Provenance: each value below was estimated by a machine-learned model emulating the named method, and none was calculated or measured. Some random noise has been added.

Within the surrogate hybrid DFT (HSE06) approximation, the binding energy of the complex (energy released on pairing) for neutral defects for a defect pair of a selenium atom occupying a germanium lattice site and a cadmium atom occupying a silicon lattice site in zinc-blende Si0.5Ge0.5 (compositionally ordered alloy) takes the value 2.7 eV.
Checked the surrogate DFT (r2SCAN) separation energy per unit area (after relaxation, impurity kept on the side that minimizes the energy) for the Pt (111)/CaF₂ (111) stack with 13.5 atoms of C per square nanometre between the layers (remark: not checked against measurements) and got 0.1 J/m^2.
For the relaxed interfacial work of separation for a film of Ta (110) on TiO2-terminated SrTiO₃ (001) with 6.6e14 atoms/cm² of F at the interface (remark: this method failed a lab check: a work of adhesion's change between two substrates), the surrogate r2SCAN+rVV10 value is 1.5 J/m^2.
Modelling one Ti atom in an interstitial position at the interface between Mo₂B and Si (100) (remark: an idealized interface) with surrogate DFT (r2SCAN), one finds that the segregation energy per atom (most stable interface position minus a position inside the semiconductor) is about -2.1 eV.
Within the surrogate DFT (r2SCAN) approximation, the relaxed adhesion energy (work per area to split the interface, minimized over which surface keeps the impurity) for Al (001) on C54-type TiSi₂ (111) with 3.7 H atoms per square nanometre trapped beneath the film (remark: not checked against measurements) takes the value 1.3 J/m^2.
The predicted minimum segregation energy (interface minus semiconductor interior, at the most favourable site) for V on SiGe (100) with the Ga-on-Si substitution at the interface (remark: an idealized interface), using surrogate DFT (r2SCAN), is -0.5 eV.
As for the N-Au pair (N_O–Au_i) in rock salt magnesium oxide, the binding energy Eb for neutral defects (energy released on pairing) with surrogate hybrid DFT (HSE06) comes out at about 1.69 eV.
The relaxed work of separation (impurity left on the energetically preferred surface) that surrogate r2SCAN+rVV10 assigns to the Pd (111)/rutile-type TiO₂ (101) stack with 6.0e14 Mg atoms per square centimetre between the layers (remark: this method failed a lab check: a work of adhesion's change between two substrates) is 2.2 J/m^2.
The surrogate r2SCAN+rVV10 data give the relaxed film-substrate work of separation for NbB (111) covered first with O at 1/3 monolayer coverage and then with Zn (0001) (remark: this method has passed no lab check, and failed one on pairs that react) as about 0.98 J/m^2.
Modelling an interface between Cr₃Si and Si (110) containing the Hf interstitial (remark: an idealized interface) with surrogate DFT (r2SCAN), one finds that the segregation energy per dopant atom is -3.2 eV.
In this work, the association energy for neutral defects (positive if bound) for the yttrium-manganese pair (Y_Ge–Mnᵢ) in diamond-cubic germanium (Fd-3m) at the surrogate hybrid DFT (HSE06) level is about 2.01 eV.
With surrogate hybrid DFT (HSE06), the association energy (isolated defects minus complex) for neutral defects for the (Ni_Ti–Be_Ti) defect complex in rutile titanium dioxide (P42/mnm) is about 0.3 eV.
Within the surrogate hybrid DFT (HSE06) approximation, the pair binding energy for neutral pair from neutral constituents (energy released on pairing) for Se_{Ge}–Auᵢ in zinc-blende GeSi (an ordered alloy) takes the value 1.2 eV.
According to surrogate r2SCAN+rVV10, the relaxed work of separation for the interface between Au (001) and NiGe (011) containing a sheet density of 3.7e14 C atoms per cm² (remark: this method has passed no lab check, and failed one on pairs that react) equals about 2.4 J/m^2.
Note that the surrogate hybrid DFT (HSE06) total binding energy for the dopant-decorated vacancy AlSnV in germanium (remark: all defects neutral) is 1.10 eV.
The table lists the surrogate DFT (r2SCAN) dopant segregation energy (best interface site relative to the semiconductor interior, negative if the interface is preferred) for an interface between ZrPt₃ and SiGe (110) containing the C-on-Si substitution (remark: an idealized interface) as 0.0 eV.
